Surrogate-model predictions for materials that may not exist (not simulated directly):

| Crystal | Space group | Functional | Remark | Result |
|---|---|---|---|---|
| non-crystalline Si$_{24}$Y$_{11}$Ti$_{3}$O$_{44.6}$N$_{17.3}$ | - | ML-HSE06 | a learned potential made the glass | estimated bandgap with tail states 3.6 eV |
| non-crystalline Ta-La-Al-O (cation ratio Ta:La:Al = 55:33:12) | - | ML-r2SCAN | a learned potential made the glass | static k value 19 |
| Na$_{2}$Li$_{14}$V$_{3}$Mo$_{21}$Se$_{24}$S$_{8}$ | P-1 | ML-r2SCAN | - | formation enthalpy -1.0 eV per atom |
| cubic silver chloride (100)/tetragonal NbPd$_{3}$(001) junction | - | ML-r2SCAN+rVV10 | this method failed a lab check | work of separation 2.3 J/m^2 |